Surrogate-model predictions for possibly hypothetical materials (not calculations):

[ML-hybrid DFT (HSE06)] Zn2NBr in Pna2_1, (110)-oriented surface, from the bulk band edges: valence band maximum below the vacuum level = 6.7 eV
[ML-r2SCAN with HSE06 band edges] Nb2AlC/BeTe(001) (remark: this method failed a lab check): ΦBn = 1.8 eV